Approximate values from a learned model for real and hypothetical materials (not simulated directly):

According to ML-r²SCAN, Ti$_{4}$MnIr (space group P4/mmm, #123) has an estimated band gap including spin-orbit coupling of 0.00 eV.